At the ML-DFT (r2SCAN) level, Y2Mg7Ti6Al5Ni24 (P-1) shows a K of 135 GPa.

At the ML-DFT (r2SCAN) level, Ba2Cu6Ga5 (I4/mmm) shows a position of the lowest plasmon resonance of 11.7 eV.